Machine-learning estimates for real and hypothetical materials (not calculations)

Q: What does ML-r2SCAN give for AlRhSe₃ [#167]?
A: The vibrational Helmholtz free energy at 50 K is 36.4 meV/atom.

Q: What does ML-r2SCAN give for Al₃Au₂NiZr₃ [#189]?
A: The reflectivity at the dip is 48.0 %.